Estimates, from a fitted model

# ML-estimated bulk modulus [GPa]; ML-estimated hardness [GPa]
Mn2Zr0.935O4.49In1.51H0.408 97 5.3
monoclinic Li2MgS2O12H8 [P21/c] 34.7 1.53
Re0.5Ru0.5 341 6.0
Y2Fe(SO4)2(TeO3)2 [P-1] 51 4.23
Cu2Mo3O8 193 8.7
LuV6Ge6 156 8.2
LaCuSiRu 92 5.8
SnBrO 26.3 1.71
Sm2Co2Bi 70 3.91
CrIS 18.7 2.21
tantalum dihydride 185 6.8
cubic Au2LuSn [Fm-3m] 109 2.18
K2Co4O5 61 4.42
Ca5Sc6O14 136 8.4
Y0.4Pr0.6Ni4P12 132 11.0
trigonal HfS1.87Te0.13 [P-3m1] 38.5 2.35
GdV4P12 132 8.7
ZrSiAl 116 7.8
orthorhombic TbCuO3 [Pnma] 158 8.8
Na12Al2MgGe2O14 64 4.19
La2MgSi2PtO10 136 8.7
NaGa2SbF10 30.1 2.67
Co3P2Al 174 7.9
K3SrMn2Zn2F13 62 2.40
tetragonal YBrO [P4/nmm] 44.3 2.86
Mg0.99Mn0.01O2H2 40.8 3.78
Nb3.3Ge0.7 180 8.6
TaPt8 277 2.60
SeW3Cu3 158 6.0
tetragonal Fe0.94Ni2.06P [I-4] 194 5.8
MgCrO3 161 11.5
monoclinic Sc1.97Fe0.03O3 [C2/m] 188 10.9